At the ML-r2SCAN+rVV10 with HSE06 band edges level, monolayer HfS2 on PdBi2 (remark: this method failed a lab check) shows an n-type barrier height of 0.24 eV. At the ML-r2SCAN+rVV10 level, the AuAl₂(111)/1L SnO junction shows a W_ad (unrelaxed) of 0.81 J/m². At the ML-r2SCAN level, the (10-10) surface of ScZrCu2Sb3 (space group P63mc) shows a surface energy γ of 0.81 J/m². According to ML-HSE06, MgZnY₃SbS₈ (space group P2₁/m, No. 11) has a predicted energy band gap of 2.18 eV. According to ML-r2SCAN+rVV10, Pb(111) on WSi2(110) (molybdenum disilicide structure) (remark: this method failed a lab check) has a work of separation of 1.51 J/m². According to ML-r2SCAN, Mg₃Rh₃Si₈ (0001) (space group P6₃/m, No. 176) has a WF of 4.26 eV. At the ML-r2SCAN level, AlMo₄Se₄S₄ (space group F4̄3m, No. 216) shows a bulk elastic modulus of 82 GPa. At the ML-r2SCAN with HSE06's shift level, amorphous Ge30Se63S7 (remark: a learned potential made the glass; this method failed a lab check) shows a predicted E_g (Tauc) of 1.71 eV. At the ML-r2SCAN+rVV10 level, the hexagonal Ta₂AlC(0001)/cubic AlP(110) interface (remark: this method failed a lab check) shows a work of separation of 3.09 J/m². According to ML-r2SCAN with HSE06's shift, amorphous 27.4Ta₂O₅-51HfO₂-21.7MgO (mol%) (remark: a learned potential made the glass; this method failed a lab check) has a predicted E_g (Tauc) of 4.91 eV. At the ML-r2SCAN+rVV10 level, the cubic K₂O(110)/cubic BeS(100) interface (remark: this method failed a lab check) shows a work of separation of 1.76 J/m². At the ML-r2SCAN+rVV10 level, the tetragonal NbAs(101)/cubic CoAl(110) interface (remark: this method failed a lab check) shows a work of separation of 3.23 J/m². At the ML-r2SCAN level, a neutral vacancy on the C sublattice (VC) in ZrNbC₂ (space group P4/mmm, No. 123) (in the carbon-rich limit) shows a formation enthalpy of 0.35 eV. At the ML-HSE06 level, Sr5P4 (space group Cmce) shows a high-frequency dielectric constant of 7.06. According to ML-r2SCAN, a-As₃₁Se₆₃Te₆ (remark: a learned potential made the glass) has a total dielectric constant (electronic + ionic) of 12.0. At the ML-r2SCAN level, K2Li4UO6 (space group P-3m1) shows a static dielectric constant ε_0 of 8.9.